Approximate values from a learned model for real and hypothetical materials:

Substitutional Ni on the Bi site in Ba2MgBi2 (Cmc2_1) was studied in ML-HSE06 (remark: further charges may be stable), where its trap level Et − Ev (0/+) equals 0.0 eV.
Within ML-DD-RSH-CAM, a native S interstitial in V2S5 (vanadium pentasulfide) (Pnma) (remark: further charges may be stable) is found to have a trap level Et − Ev (0/+) of 0.6 eV.
Substitutional Al on the Mg site in BaMgF4 (barium magnesium fluoride) (Cmc2_1) was studied in ML-HSE06 (remark: further charges may be stable), where its trap level Et − Ev (0/+) equals 8.4 eV.
A vacant Se site in ZnBe4Se5 (I-4) was studied in ML-DD-RSH-CAM (remark: further charges may be stable), where its trap level Et − Ev (0/+) equals 2.0 eV.
Substitutional In on the Cd site in MgHg2CdTe4 (I-42m) was studied in ML-r²SCAN+rVV10 with HSE06 band edges (remark: further charges may be stable), where its trap level Et − Ev (0/+) equals 1.1 eV.
Within ML-r²SCAN with HSE06 band edges, substitutional Cr on the Al site in AlN (aluminum nitride) (P6_3mc) (remark: further charges may be stable) is found to have a trap level Et − Ev (0/+) of 2.8 eV.
Within ML-DD-RSH-CAM, a vacant S site in Hf3ZrS8 (R-3m) (remark: further charges may be stable) is found to have a trap level Et − Ev (0/+) of 1.8 eV.
Within ML-r²SCAN with HSE06 band edges, substitutional Pb on the Bi site in Bi(BF4)3 (P6_3/m) (remark: further charges may be stable) is found to have a trap level Et − Ev (0/+) of 1.7 eV.
Within ML-DD-RSH-CAM, a vacant F site in Sr2BN2F (Pnma) (remark: further charges may be stable) is found to have a trap level Et − Ev (0/+) of 3.3 eV.
Substitutional Si on the Ga site in InGa3N4 (Cm) was studied in ML-r²SCAN with HSE06 band edges (remark: further charges may be stable), where its trap level Et − Ev (0/+) equals 2.1 eV.
Substitutional Si on the Al site in InAl3P4 (P-43m) was studied in ML-r²SCAN with HSE06 band edges (remark: further charges may be stable), where its trap level Et − Ev (0/+) equals 2.3 eV.
Within ML-r²SCAN with HSE06 band edges, a vacant C site in Na2C2S4 (P2_1/c) (remark: further charges may be stable) is found to have a trap level Et − Ev (0/+) of 0.3 eV.
Within ML-HSE06, substitutional Ni on the vanadium site in TiVO4 (P1) (remark: further charges may be stable) is found to have a trap level Et − Ev (0/+) of 0.3 eV.
Substitutional P on the S site in AgAlS2 (silver aluminum sulfide) (I-42d) was studied in ML-HSE06 (remark: further charges may be stable), where its trap level Et − Ev (0/+) equals 0.3 eV.
Substitutional Br on the O site in CaAl2GeO6 (P2_1/c) was studied in ML-HSE06 (remark: further charges may be stable), where its trap level Et − Ev (0/+) equals 5.0 eV.
Within ML-r²SCAN with HSE06 band edges, a native Y interstitial in Y5ScN6 (C2/m) (remark: further charges may be stable) is found to have a trap level Et − Ev (0/+) of 1.0 eV.
Within ML-HSE06, substitutional N on the O site in PbCO3 (lead carbonate) (Pnma) (remark: further charges may be stable) is found to have a trap level Et − Ev (0/+) of 0.7 eV.
Interstitial Cd in CdZn3O4 (Cm) was studied in ML-r²SCAN with HSE06 band edges (remark: further charges may be stable), where its trap level Et − Ev (0/+) equals 1.8 eV.
A vacant Mg site in MgInO(BO3) (Pnma) was studied in ML-r²SCAN with HSE06 band edges (remark: further charges may be stable), where its trap level Et − Ev (0/+) equals 1.0 eV.
Within ML-HSE06, Cl on Se's site in Tb3ONSe2 (C2/m) (remark: further charges may be stable; 4f levels left out) is found to have a trap level Et − Ev (0/+) of 2.9 eV.
Substitutional Al on the Mg site in anti-bixbyite magnesium phosphide was studied in ML-HSE06 (remark: further charges may be stable), where its trap level Et − Ev (0/+) equals 2.2 eV.
Within ML-r²SCAN with HSE06 band edges, substitutional Al on the Zn site in Zn2SeS (P3m1) (remark: further charges may be stable) is found to have a trap level Et − Ev (0/+) of 2.6 eV.
Within ML-HSE06, substitutional Se on the Br site in Mg2BrCl3 (R-3m) (remark: further charges may be stable) is found to have a trap level Et − Ev (0/+) of 1.4 eV.
Within ML-r²SCAN+rVV10 with HSE06 band edges, substitutional Cr on the Si site in Cd2SnSiAs4 (I-4) (remark: further charges may be stable) is found to have a trap level Et − Ev (0/+) of 0.1 eV.